Estimated by a model fitted to DFT

cubic AlAs (F-43m), migration of the oxygen interstitial, zinc-blende, q = 0 by ML-predicted DFT-r2SCAN => migration barrier 1.97 eV
tetragonal ZrSiO4 (I41/amd), migration of the germanium interstitial, zircon-type, q = +2 by ML-DFT-HSE06 => migration barrier 0.5 eV
cubic CdTe (F-43m), migration of the chromium interstitial, zinc-blende, q = +2 by surrogate DFT-r2SCAN => migration barrier 0.61 eV
orthorhombic Si2N2O (Cmc21), migration of the tungsten interstitial, orthorhombic, q = +1 by ML-estimated DFT-r2SCAN => migration barrier 0.85 eV
hexagonal BN (P63/mmc), migration of the palladium interstitial, hexagonal, q = +2 by estimated DFT-HSE06 => migration barrier 0.44 eV
monoclinic HfO2 (P21/c), vacancy-assisted diffusion of substitutional arsenic on hafnium sites, monoclinic, q = -3 by estimated DFT-r2SCAN => migration barrier 3.44 eV
cubic Cu2O (Pn-3m), migration of the nickel interstitial, cuprite, q = +2 by surrogate DFT-r2SCAN => migration barrier 0.77 eV
cubic SiC (F-43m), migration of the arsenic interstitial, 3C, q = -1 by ML-DFT-r2SCAN => migration barrier 1.83 eV
cubic In2O3 (Ia-3), migration of the carbon interstitial, bixbyite, q = 0 by ML-DFT-r2SCAN => migration barrier 2.07 eV
trigonal GeO2 (P3121), migration of the boron interstitial, α-quartz, q = -1 by ML-predicted DFT-HSE06 => migration barrier 2.08 eV
cubic CoSi2 (Fm-3m), vacancy-assisted diffusion of substitutional niobium on silicon sites, fluorite-type by ML-predicted DFT-r2SCAN => migration barrier 2.04 eV
hexagonal AlN (P63mc), vacancy-assisted diffusion of substitutional rhenium on aluminum sites, wurtzite, q = +1 by surrogate DFT-r2SCAN => migration barrier 3.26 eV
cubic C (Fd-3m), migration of the silicon interstitial, diamond-cubic, q = +4 by ML-predicted DFT-r2SCAN => migration barrier 2.8 eV
cubic ZnS (F-43m), migration of the aluminum interstitial, zinc-blende, q = +1 by ML-DFT-HSE06 => migration barrier 1.03 eV
ZnTe (F-43m), Mg migration by the interstitial mechanism, zinc-blende, charge +2 by surrogate DFT-HSE06 => migration barrier 0.85 eV
cubic GaSb (F-43m), vacancy-assisted diffusion of substitutional zirconium on gallium sites, zinc-blende, q = -4 by surrogate DFT-r2SCAN => migration barrier 2.01 eV
cubic InP (F-43m), migration of the titanium interstitial, zinc-blende, q = +3 by estimated DFT-r2SCAN => migration barrier 1.66 eV
Ge (Fd-3m), Nb migration by the vacancy mechanism, diamond-cubic, on Ge's site, paired with a vacancy of Ge, charge 0 by ML-predicted DFT-r2SCAN => migration barrier 1.45 eV
Si (Fd-3m), C migration by the vacancy mechanism, diamond-cubic, on Si's site, paired with a vacancy of Si, charge +1 by surrogate DFT-r2SCAN => migration barrier 2.6 eV
tetragonal InGaAs2 (P-4m2), migration of the lithium interstitial, ordered zinc-blende, q = +1 by ML-estimated DFT-HSE06 => migration barrier 0.49 eV
tetragonal TiO2 (P42/mnm), migration of the zinc interstitial, rutile, q = 0 by estimated DFT-HSE06 => migration barrier 0.66 eV
hexagonal GaN (P63mc), migration of the iron interstitial, wurtzite, q = +3 by ML-predicted DFT-r2SCAN => migration barrier 1.48 eV
cubic MgO (Fm-3m), migration of the platinum interstitial, rock-salt, q = +2 by estimated DFT-HSE06 => migration barrier 1.29 eV
rhombohedral YOF (R-3m), migration of the manganese interstitial, rhombohedral, q = +2 by surrogate DFT-HSE06 => migration barrier 2.03 eV